## amorphous germanium-silicon-sulfur (36 at.% Ge, 19 at.% Si and 45 at.% S)
ML-r2SCAN with HSE06's shift results
remark: a learned potential made the glass; this method failed a lab check
predicted Tauc gap: 1.11 eV

## amorphous Si26.1Ta12.3O19.1N42.5
ML-r2SCAN with HSE06's shift results
remark: a learned potential made the glass; this method failed a lab check
predicted Tauc gap: 3.43 eV

## amorphous Si70Sr16Y14 oxide
ML-r2SCAN with HSE06's shift results
remark: a learned potential made the glass; this method failed a lab check
predicted Tauc gap: 6.56 eV

## amorphous Sb23Ga11Se66
ML-r2SCAN with HSE06's shift results
remark: a learned potential made the glass; this method failed a lab check
predicted Tauc gap: 1.32 eV

## amorphous Mo99Nb1 oxide
ML-r2SCAN with HSE06's shift results
remark: a learned potential made the glass; this method failed a lab check
predicted Tauc gap: 3.87 eV

## amorphous Zr15.6Sc8.3Hf6.9Ti3.8O65.3
ML-r2SCAN with HSE06's shift results
remark: a learned potential made the glass; this method failed a lab check
predicted Tauc gap: 4.54 eV

## amorphous Ti83S17 oxide
ML-r2SCAN with HSE06's shift results
remark: a learned potential made the glass; this method failed a lab check
predicted Tauc gap: 4.00 eV

## amorphous Hf50Zn18Ta16Nb16 oxide
ML-r2SCAN with HSE06's shift results
remark: a learned potential made the glass; this method failed a lab check
predicted Tauc gap: 4.46 eV